Estimates from a network trained on simulations for real and hypothetical materials (not calculations):

We ran ML-r2SCAN+rVV10 on molybdenum diphosphide (010) [Cmc21] on top of aluminum antimonide (110) [F-43m] (remark: this method failed a lab check) and found that its work of separation is 0.97 J/m². When Pm-3m LaMg(110) on I4/mcm Pt3Ge(101) is calculated with ML-r2SCAN+rVV10 (remark: this method failed a lab check), the work of separation is 3.67 J/m². We ran ML-r2SCAN+rVV10 on iron monostannide (0001) [P6/mmm] on top of SrGa4O7(100) [C2/c] (remark: this method failed a lab check) and found that its work of separation is 1.96 J/m². We ran ML-r2SCAN+rVV10 on rhodium monotelluride (10-10) [P63/mmc] on top of tin monosulfide (100) [Pnma] (remark: this method failed a lab check) and found that its work of separation is 0.40 J/m². We ran ML-r2SCAN+rVV10 on cobalt(100) [Fm-3m] on top of nickel monosilicide (001) [Pnma] (remark: this method failed a lab check) and found that its work of separation is 3.86 J/m². When Ir2Si(001) [Pnma] on top of strontium titanate (100) [Pm-3m] is calculated with ML-r2SCAN+rVV10 (remark: this method failed a lab check), the work of separation is 1.69 J/m². We ran ML-r2SCAN+rVV10 on copper(100) [Fm-3m] on top of titanium dioxide (101) [I41/amd] (remark: this method failed a lab check) and found that its work of separation is 0.93 J/m². We ran ML-r2SCAN+rVV10 on P4/mbm RbAlF4(001) on P3121 GaPO4(10-12) (remark: this method failed a lab check) and found that its work of separation is 0.41 J/m². We ran ML-r2SCAN+rVV10 on lanthanum disilicate (011) [P21/c] on top of arsenic telluride (001) [C2/m] (remark: this method failed a lab check) and found that its work of separation is 0.49 J/m². We ran ML-r2SCAN+rVV10 on V3Sn(110) [Pm-3n] on top of vanadium aluminum carbide (0001) [P63/mmc] (remark: this method failed a lab check) and found that its work of separation is 5.38 J/m². When tantalum oxynitride (100) [P21/c] on top of gold(III) oxide (010) [Fdd2], fit 3 is calculated with ML-r2SCAN+rVV10 (remark: this method failed a lab check), the work of separation is 2.31 J/m². We ran ML-r2SCAN+rVV10 on dimolybdenum nitride (001) [I41/amd] on top of sodium chloride (100) [Fm-3m] (remark: this method failed a lab check) and found that its work of separation is 0.57 J/m². We ran ML-r2SCAN+rVV10 on Fm-3m Rh2P(100) on Pm-3m SrTiO3(100) (remark: this method failed a lab check) and found that its work of separation is 2.53 J/m². When F-43m ZnSe(110) on R-3m KDyS2(10-14) is calculated with ML-r2SCAN+rVV10 (remark: this method failed a lab check), the work of separation is 0.53 J/m². We ran ML-r2SCAN+rVV10 on potassium(110) [Im-3m] on top of zinc sulfide (10-10) [P63mc] [4H polytype] (remark: this method failed a lab check) and found that its work of separation is 0.75 J/m². We ran ML-r2SCAN+rVV10 on P-421c Pd4Se(001) on R-3m PtCoO2(01-12), fit 3 (remark: this method failed a lab check) and found that its work of separation is 2.27 J/m². When zinc diphosphide (001) [P43212] on top of silicon nitride (10-10) [P31c] is calculated with ML-r2SCAN+rVV10 (remark: this method failed a lab check), the work of separation is 1.55 J/m². We ran ML-r2SCAN+rVV10 on carbon(0001) [P63/mmc] on top of strontium disulfide (112) [I4/mcm] (remark: this method failed a lab check) and found that its work of separation is 0.34 J/m². We ran ML-r2SCAN+rVV10 on P-62m Pt2Ge(10-10) on P4/nmm BiOF(001) (remark: this method failed a lab check) and found that its work of separation is 0.59 J/m². When niobium diboride (10-11) [P6/mmm] on top of Ba2ZnAs2(010) [Ibam] is calculated with ML-r2SCAN+rVV10 (remark: this method failed a lab check), the work of separation is 1.04 J/m². We ran ML-r2SCAN+rVV10 on P-6m2 ZrTe(11-20) on C2/m BiSe2(100) (remark: this method failed a lab check) and found that its work of separation is 1.73 J/m². When BST50(100) [I4mm] [perovskite (110)] on top of SiGe(110) [F-43m] is calculated with ML-r2SCAN+rVV10 (remark: this method failed a lab check), the work of separation is 1.73 J/m². When TmAu(110) [Pm-3m] on top of platinum dioxide (110) [Pnnm] is calculated with ML-r2SCAN+rVV10 (remark: this method failed a lab check), the work of separation is 5.21 J/m². We ran ML-r2SCAN+rVV10 on chromium antimonide (10-10) [P63/mmc] on top of magnesium tetraboride (001) [Pnma] (remark: this method failed a lab check) and found that its work of separation is 1.98 J/m². When Ni2In3(01-11) [P-3m1] on top of copper gallium telluride (110) [I-42d] is calculated with ML-r2SCAN+rVV10 (remark: this method failed a lab check), the work of separation is 0.97 J/m². We ran ML-r2SCAN+rVV10 on tungsten diselenide (0001) [P63/mmc] on top of Sr3SiO(010) [Pnma] (remark: this method failed a lab check) and found that its work of separation is 0.62 J/m². We ran ML-r2SCAN+rVV10 on carbon(0001) [P63/mmc] on top of InGa3N4(010) [Cm] [wurtzite (11-20)] (remark: this method failed a lab check) and found that its work of separation is 0.37 J/m². We ran ML-r2SCAN+rVV10 on Ni2In3(0001) [P-3m1] on top of gallium oxide (0001) [R-3c] (remark: this method failed a lab check) and found that its work of separation is 1.27 J/m². We ran ML-r2SCAN+rVV10 on tantalum phosphide (001) [I41md] on top of hafnium oxide (100) [Pca21] (remark: this method failed a lab check) and found that its work of separation is 2.94 J/m². We ran ML-r2SCAN+rVV10 on titanium(0001) [P63/mmc] on top of tantalum dioxide (100) [P42/mnm] (remark: this method failed a lab check) and found that its work of separation is 3.74 J/m². When LaPb3(110) [Pm-3m] on top of vanadium nitride (100) [Fm-3m] is calculated with ML-r2SCAN+rVV10 (remark: this method failed a lab check), the work of separation is 1.23 J/m². When PtIn2(110) [Fm-3m] on top of cadmium sulfide (110) [F-43m] is calculated with ML-r2SCAN+rVV10 (remark: this method failed a lab check), the work of separation is 1.02 J/m².